Rough figures, taken from calculations and perturbed at random

Crystal  Symmetry  System  Theory  Remark  Result
HfZrO4  Pc  F on O's site next to N on O's site, an ordered alloy  approximate DFT-HSE06  -  binding energy (> 0 is attractive) for F_O• + N_O••• ⇌ (F_O–N_O)•••• -0.4 eV
monoclinic hafnia  P21/c  Mg on the Hf site paired with Y on the Hf site  approximate DFT-HSE06  the host may rearrange around Mg_Hf–Y_Hf(+1)  ε(+/0) − Ev 0.62 eV
monoclinic zirconium dioxide  P21/c  Cl on the O site paired with Y on the Zr site  approximate DFT-HSE06  the host may rearrange around Cl_O–Y_Zr(+2)  Ec − ε(4+/2+) 4.61 eV
α-quartz silica  -  B on the Si site paired with C on the Si site  approximate DFT-HSE06  the host may rearrange around B_Si–C_Si(+1)  binding energy (> 0 is attractive) for Fermi level at the valence band maximum 0.64 eV
cadmium telluride (CdTe)  F-43m  migration of the Ti_Cd–V_Cd pair, zinc-blende, q=0  approximate DFT-r2SCAN  -  energy barrier for three-dimensional migration 1.76 eV
2H-tungsten diselenide  -  P on the Se site paired with a Se-site vacancy  approximate DFT-HSE06  P_Se–v_Se(-2) has its parts in two layers  ε(-/2-) − Ev 1.35 eV
corundum (aluminum oxide)  -  Ti on the Al site paired with Y on the Al site  approximate DFT-HSE06  -  binding energy (> 0 is attractive) for Fermi level at the conduction band minimum 0.15 eV
diamond cubic silicon  -  substitutional Sb dopant paired with the C interstitial  approximate DFT-HSE06  -  binding energy (> 0 is attractive) for neutral pair from neutral constituents 0.51 eV
monoclinic gallium(III) oxide  -  Al on the Ga site paired with an O interstitial  approximate DFT-HSE06  the host may rearrange around Al_Ga–O_i(+2)  binding energy (> 0 is attractive) for Al_Ga× + O_i• + h⁺ ⇌ (Al_Ga–O_i)•• 0.02 eV
h-boron nitride  P63/mmc  C on the B site paired with antisite N on the B sublattice  approximate DFT-HSE06  -  binding energy (> 0 is attractive) for C_B× + N_B× ⇌ (C_B–N_B)× 0.32 eV
wurtzite gallium nitride  -  Ca on the Ga site paired with Cd on the Ga site  approximate DFT-HSE06  -  ε(0/-) − Ev 0.33 eV
zinc-blende gallium arsenide  F-43m  arsenic–gallium divacancy  approximate DFT-HSE06  v_As can rearrange into a lower defect; v_Ga can rearrange into a lower defect  binding energy (> 0 is attractive) for V_As• + V_Ga′′′ ⇌ (V_As–V_Ga)′′ 1.94 eV
aluminum nitride (AlN)  P63mc  migration of the B_Al–V_Al pair, wurtzite, q=-3  approximate DFT-r2SCAN  -  barrier to migration along the (0 0 1) plane 2.5 eV
β-Si3N4  P63/m  Hf on Si's site next to a vacancy of N  approximate DFT-HSE06  -  ε(-/2-) − Ev 4.12 eV
4H-SiC  P63mc  Cl on C's site next to P on Si's site  approximate DFT-HSE06  -  binding energy (> 0 is attractive) for neutral pair from neutral constituents 1.93 eV
C-type yttria  -  F on the O site paired with Ge on the Y site  approximate DFT-HSE06  -  binding energy (> 0 is attractive) for F_O• + Ge_Y• ⇌ (F_O–Ge_Y)•• 0.99 eV